Surrogate-model predictions

crystal & symmetry & system & method & result \\
\hline
zinc-blende GaAs & F-43m & P_As-V_As pair & ML-estimated HSE06 & binding energy with the Fermi level at mid-gap 0.14 eV \\
zircon, ZrSiO4 & - & Al on Si's site next to Sn on Si's site & ML-predicted HSE06 & binding energy (positive if they attract) (Al_Si(+1) + Sn_Si(0) → Al_Si–Sn_Si(+1)) 0.21 eV \\
monoclinic ZrO2 & - & complex of Hf on the Zr site and a W_Zr substitution & surrogate HSE06 & pair binding energy (Hf_Zr(0) + W_Zr(-1) → Hf_Zr–W_Zr(-1)) -0.02 eV \\
InGaZnO4 & P2/m & Y in place of one In atom beside As on the Zn site, an ordered alloy & ML-estimated HSE06 & binding energy of the +3 complex 0.1 eV \\
zinc-blende ZnTe & - & Be on Zn's site next to a vacancy of Zn & ML-estimated HSE06 & energy released by the reaction Be_Zn(0) + v_Zn(-2) → Be_Zn–v_Zn(-2) 0.03 eV \\
hexagonal BN & - & Mg in place of one B atom beside La in place of one B atom & ML-predicted HSE06 & binding energy (positive if they attract) (La_B(0) + Mg_B(-1) → La_B–Mg_B(-1)) 0.73 eV \\
In0.5Ga0.5As, with In and Ga in alternate (001) planes (the real alloy is mostly random) & - & Al_Ga-As_In complex & surrogate HSE06 & binding energy in the neutral charge state 0.12 eV \\
bixbyite Y2O3 & - & substitutional S on the O site immediately neighbouring the Al-on-Y substitution & ML-HSE06 & defect-pair binding energy for Al_Y(-1) + S_O(0) → Al_Y–S_O(-1) 0.99 eV \\
alpha-SnO & P4/nmm & Lu substituting for Sn and a single O vacancy on neighbouring sites & estimated HSE06 & fixed-charge binding energy (q = -1) 0 eV \\
2H-AlN & - & complex of O substituting for N and a Cl_i interstitial & ML-predicted HSE06 & binding energy when E_F lies at the valence band's top -0.46 eV \\
wurtzite ZnO & P63mc & As-on-Zn substitution with one Li atom in place of a host Zn atom as its nearest neighbour & ML-predicted HSE06 & Fermi-level-dependent binding energy at mid-gap 1.5 eV \\
4H-SiC & P63mc & B on C's site next to Sn on C's site & ML-estimated HSE06 & binding energy for B_C(0) + Sn_C(+2) → B_C–Sn_C(+2) 1.43 eV \\
2H-MoS2 & - & La in place of one Mo atom next to a Fe atom at an interstitial site & surrogate HSE06 & binding energy for E_F pinned at the conduction band's bottom 0.42 eV \\
α-GaN & - & complex of La at a site normally held by Ga and one Si atom in place of a host Ga atom at nearest-neighbour separation & surrogate HSE06 & neutral complex dissociation energy 0.21 eV \\
cubic diamond (C) & - & interstitial carbon beside gold replacing a carbon atom & surrogate HSE06 & binding energy of the -1 complex 4.15 eV \\
sinoite (Si2N2O) & - & Al_Si-Cd_Si pair & surrogate HSE06 & association energy for Al_Si(-1) + Cd_Si(0) → Al_Si–Cd_Si(-1) 0.42 eV \\
Hf0.5Zr0.5O2 in hafnia's polar orthorhombic form, with Hf and Zr in alternate (001) planes & - & interstitial Cu next to interstitial H & ML-HSE06 & pair binding energy for a Fermi level at the conduction band's bottom 0.41 eV \\
3C-GaP & - & complex of hafnium substituting for gallium and indium on the gallium site & surrogate HSE06 & E_B (neutral) 0.03 eV \\
θ-Al2O3 & - & Nb at a site normally held by Al and C occupying one O site on neighbouring sites & ML-estimated HSE06 & binding energy (positive if they attract) (C_O(-2) + Nb_Al(0) → C_O–Nb_Al(-2)) 0.88 eV \\
β-Ga2O3 & - & interstitial O atom and interstitial Cr side by side & estimated HSE06 & binding energy of the -1 complex 1.51 eV \\
Si-I & - & Cl_i-Na_i complex & estimated HSE06 & fixed-charge binding energy for Cl_i(+1) + Na_i(+1) → Cl_i–Na_i(+2) -0.06 eV \\
fluorite CeO2 & - & interstitial K adjacent to the Ca-on-Ce substitution & ML-estimated HSE06 & fixed-charge binding energy for Ca_Ce(-2) + K_i(+1) → Ca_Ce–K_i(-1) 0.72 eV \\
β-Si3N4 & - & complex of a B_Si substitution and a zinc atom occupying a silicon site & ML-estimated HSE06 & binding energy at E_F = the valence band's top 0.73 eV \\
2H-WS2 & P63/mmc & Mg replacing a W atom next to Zr at a W site & estimated HSE06 & binding energy with pair and constituents neutral 0.82 eV \\
zinc-blende ZnS & - & Cr at an interstitial site with a single Si atom replacing Zn as its nearest neighbour & surrogate HSE06 & binding energy of the complex formed via Si_Zn(+2) + Cr_i(0) → Si_Zn–Cr_i(+2) 0.47 eV \\
germanium & - & Al_Ge-N_i pair & surrogate HSE06 & complex binding energy, Al_Ge(-1) + N_i(+1) → Al_Ge–N_i(0) 1.06 eV \\
bixbyite In2O3 & Ia-3 & nearest-neighbor pair of a F_O substitution and substitutional B on the In sublattice & ML-HSE06 & complex binding energy with E_F at mid-gap 0.62 eV \\
α-quartz SiO2 & - & nearest-neighbour pair of the Y_Si substitutional defect and a single Hf atom replacing Si & ML-HSE06 & stabilization energy of the pair in Hf_Si(0) + Y_Si(0) → Hf_Si–Y_Si(0) 0.43 eV \\
polar orthorhombic HfO2 & - & K at a Hf site paired with Mg at a Hf site & surrogate HSE06 & stabilization energy of the pair in K_Hf(-3) + Mg_Hf(-2) → K_Hf–Mg_Hf(-5) -0.65 eV \\
SiGe, ordered as zinc blende (the real alloy is random) & - & substitutional Se on the Ge site paired with a single O interstitial at nearest-neighbour distance & ML-predicted HSE06 & binding energy of the pair in charge state +1 0.28 eV \\
HfSiO4 & I41/amd & Cl_O-Ta_Si pair & surrogate HSE06 & binding energy (attraction positive) for Cl_O(+1) + Ta_Si(+1) → Cl_O–Ta_Si(+2) -0.2 eV \\
Cu2O & Pn-3m & Mn on Cu's site next to interstitial Li & ML-estimated HSE06 & association energy for Mn_Cu(0) + Li_i(+1) → Mn_Cu–Li_i(+1) 0.21 eV \\